Properties predicted by machine learning for possibly hypothetical materials (not calculations)

[ML-r2SCAN] Sr3Cr3Cu10Sn6Pd12 (P-43m), neutral Cu vacancy, Cu-rich: formation enthalpy = 0.33 eV
[ML-r2SCAN+rVV10] TlHf4Be8 (R-3m), neutral vacant beryllium site, Be-rich regime: formation enthalpy = 1.62 eV
[ML-r2SCAN+U] LuNiO2 (I41/amd), neutral vacant oxygen site, O-rich regime: formation enthalpy = 5.40 eV
[ML-r2SCAN+rVV10] CuIn3P2S2 (P-4m2), neutral Cu vacancy, Cu-rich: formation enthalpy = 0.62 eV
[ML-r2SCAN] MgO (magnesium oxide), neutral vacant oxygen site, O-rich regime: formation enthalpy = 7.42 eV
[ML-r2SCAN] ZnAl2B6 (P6/mmm), neutral vacant zinc site, Zn-rich regime: formation enthalpy = -0.22 eV
[ML-r2SCAN] stillwellite-type lead borophosphate, neutral vacant oxygen site, O-rich regime: formation enthalpy = 4.70 eV
[ML-r2SCAN] Sr2PdAl7 (P-4m2), neutral vacant strontium site, Sr-rich regime: formation enthalpy = 3.19 eV
[ML-r2SCAN] La8P3S4 (C2/m), neutral vacant sulfur site, S-rich regime: formation enthalpy = 5.26 eV
[ML-r2SCAN] YReBeB3 (Pnma), neutral vacant yttrium site, Y-rich regime: formation enthalpy = 4.73 eV
[ML-r2SCAN+U] Bi2CoTiO6 (Pm), neutral vacant cobalt site, Co-rich regime: formation enthalpy = 3.20 eV
[ML-r2SCAN] Se16O31 (C2), neutral vacant oxygen site, O-rich regime: formation enthalpy = 1.01 eV
[ML-r2SCAN] TiNbO3 (R-3), neutral vacant niobium site, Nb-rich regime: formation enthalpy = 1.39 eV
[ML-r2SCAN] SrZr2O5 (P-3), neutral vacant strontium site, Sr-rich regime: formation enthalpy = 9.39 eV
[ML-r2SCAN] Hf4ZrN2 (Cmcm), neutral N vacancy, N-rich: formation enthalpy = 4.22 eV
[ML-r2SCAN] Sr2In2O5 (Ima2), neutral vacant oxygen site, O-rich regime: formation enthalpy = 3.42 eV
[ML-r2SCAN] Na7Al2Sb5 (P21/m), neutral vacant sodium site, Na-rich regime: formation enthalpy = 1.39 eV
[ML-r2SCAN] SrAu9Sn2 (R-3m), neutral vacant tin site, Sn-rich regime: formation enthalpy = 0.40 eV
[ML-r2SCAN] V2BO (Cmcm), neutral vacant vanadium site, V-rich regime: formation enthalpy = 1.80 eV
[ML-r2SCAN] CaZn5Ni6Au3 (Cmcm), neutral vacant zinc site, Zn-rich regime: formation enthalpy = 1.59 eV
[ML-r2SCAN] Cu2P2O7 (copper pyrophosphate) (C2/c), neutral vacant oxygen site, O-rich regime: formation enthalpy = 3.65 eV
[ML-r2SCAN+rVV10] Na2BeSiS4 (I-4), neutral vacant sulfur site, S-rich regime: formation enthalpy = 3.27 eV
[ML-r2SCAN] K5Ba3La4Hf4O24 (P-42m), neutral vacant oxygen site, O-rich regime: formation enthalpy = -0.30 eV
[ML-r2SCAN] LaIn11Ga (C2/m), neutral vacant gallium site, Ga-rich regime: formation enthalpy = 0.05 eV
[ML-r2SCAN+rVV10] K2Sn2S5 (C2/c), neutral vacant tin site, Sn-rich regime: formation enthalpy = 3.11 eV
[ML-r2SCAN] YSc2Au4 (I4/mmm), neutral vacant yttrium site, Y-rich regime: formation enthalpy = 3.04 eV
[ML-r2SCAN+rVV10] C16H12ClNO3 (P-1), neutral vacant chlorine site, Cl-rich regime: formation enthalpy = 2.46 eV
[ML-r2SCAN] RbAu4Se3 (P4/mmm), neutral vacant selenium site, Se-rich regime: formation enthalpy = 1.02 eV
[ML-r2SCAN] Cr2Os2O11 (R-3m), neutral vacant chromium site, Cr-rich regime: formation enthalpy = 8.60 eV
[ML-r2SCAN] LuTiNbO6 (P21/c), neutral vacant oxygen site, O-rich regime: formation enthalpy = 5.92 eV
[ML-r2SCAN] Mo3C2P (P-6m2), neutral vacant molybdenum site, Mo-rich regime: formation enthalpy = 3.80 eV
[ML-r2SCAN] Ba4Ge4Rh3Au (P4mm), neutral vacant germanium site, Ge-rich regime: formation enthalpy = 2.69 eV